Calculated results with some random noise added

At the approximate HSE06 level, the O_N substitutional defect as a nearest neighbour of the O-on-N substitution in Si2N2O in Cmc21 (remark: the host may rearrange around O_N–O_N(0)) shows a binding energy for O_N(-1) + O_N(+1) → O_N–O_N(0) of 1.93 eV.
According to approximate HSE06, substitutional Ti on the Zr site next to substitutional N on the O site in monoclinic ZrO2 has a binding energy of the neutral pair of 0.13 eV.
According to approximate HSE06, Ga on Al's site next to Mg on Al's site in theta-Al2O3 has a binding energy for all-neutral constituents of 0.13 eV.
At the approximate HSE06 level, N on O's site next to Ta on Hf's site in o-HfO2 in Pca21 (remark: some electrons of N_O–Ta_Hf(-8) may be the host's own; N_O–Ta_Hf(-8) may not be converged; some electrons of Ta_Hf(-5) may be the host's own; Ta_Hf(-5) may not be converged) shows a binding energy of the pair in charge state -8 of -0.68 eV.
According to approximate HSE06, N substituting for O beside B replacing a Si atom in α-quartz SiO2 in P3221 has an association energy for B_Si(-1) + N_O(-1) → B_Si–N_O(-2) of -1.17 eV.
According to approximate HSE06, the nearest-neighbour configuration of Si on the Ga sublattice and the O interstitial in InGaZnO4 in P2/m (an ordered alloy) has a binding energy (positive if they attract) (Fermi level at mid-gap) of 0.18 eV.
According to approximate HSE06, Sn on Ge's site next to a vacancy of Si in SiGe, ordered as zinc blende (the real alloy is random) (remark: Sn_Ge(0) can rearrange into a lower defect) has an energy lowering upon pairing, Sn_Ge(0) + v_Si(+1) → Sn_Ge–v_Si(+1) of 0.69 eV.
According to approximate HSE06, a single Sn atom replacing In next to substitutional Cd on the In site in zinc-blende InP in F-43m has a binding energy (positive if they attract) (Cd_In(-1) + Sn_In(+1) → Cd_In–Sn_In(0)) of 0.4 eV.